ML estimates for possibly hypothetical materials (not simulated directly):

crystal, symmetry, method, K0 [GPa]
Zr2HfGeO8, I-42m, ML-r2SCAN meta-GGA, 226